These calculated values have been blurred a little, so none is exact.

Property: work of separation; system: R-3 In6WO12(0001) on Fm-3m K2Te(111); approximate r2SCAN+rVV10 value: about 0.67 J/m².
For a system consisting of the Sn-doped a-Ti0.33(Si,Ge)0.67/Si0.5Ge0.5 interface (sample 4, dopant on Si site 7 of the film, next to 4 Ti, 2 Ge and 2 Si), the approximate r2SCAN (VASP, relaxed) shift of the electron barrier is 0.0 eV.
The entry for Pnma YAlO3(100) on Fm-3m ZrO2(110) records the approximate r2SCAN+rVV10 with HSE06 band edges conduction offset (film less substrate) as about 0.81 eV.
In the approximate r2SCAN (Ansatz, relaxing) description of the Mo Σ13(320) GB with co-segregated interstitial S (site 1) and interstitial C (site 2), the segregation energy per defect is -2.31 eV.
In the approximate r²SCAN description of an O–O defect pair (O_i–O_i) in corundum (Al2O3), the binding energy (positive if they attract) (O_i(-2) + O_i(0) → O_i–O_i(-2)) is about 0.71 eV.
Our approximate HSE estimate of the segregation energy (from the interior of Ge) for the Ge/Si(111) heterostructure with an interfacial Ge or Si atom replaced by Sb (1.95×10¹⁴ cm⁻²) is -0.3 eV.
With approximate r2SCAN+rVV10 with HSE06 band edges, the valence offset (film less substrate) for Fm-3m Xe(100) on Fm-3m ScN(100) is -4.0 eV.
Within approximate r²SCAN, the migration barrier (within the (0 0 1) plane) for diffusion of interstitial Sn in tetragonal ordered In0.5Ga0.5As (P-4m2, no. 115, ordered zinc-blende, q = +2) (remark: In r2SCAN a form with the displaced host atom further from the guest, or the host further rearranged, lies up to 0.1 eV below the lowest compact form) comes to 0.66 eV.
Evaluating the binding energy (positive if they attract) (between neutral defects) for a Cu–Zr defect pair (Cu_i–Zr_Si) in alpha-quartz SiO2 with approximate HSE gives about 1.21 eV.
Within the approximate HSE approximation, the migration barrier (in all three dimensions) for diffusion of interstitial Ge in tetragonal TiO2 (I41/amd, no. 141, anatase, q = +4) takes the value 2.05 eV.
In this work, the shift of the electron barrier for Sn for Ge in plane 3 (site 4, with 4 Si as neighbours) at a contact of amorphous Ni0.50(Si,Ge)0.50 on Si0.5Ge0.5, sample 2 at the approximate r2SCAN (VASP, unrelaxed, spin orbit: False) level is about 0.05 eV.
In approximate HSE, the transition level below conduction band (0/-1) associated with Mg on Ti's site next to Mg on Ti's site in anatase TiO2 (I41/amd) (remark: the host may rearrange around Mg_Ti–Mg_Ti(0); the host may rearrange around Mg_Ti–Mg_Ti(-1)) is 2.57 eV.
In the case of a B–B defect pair (B_Ga–B_Ga) in GaN, the binding energy (positive if they attract) (Fermi level at mid-gap) from approximate HSE is -0.19 eV.
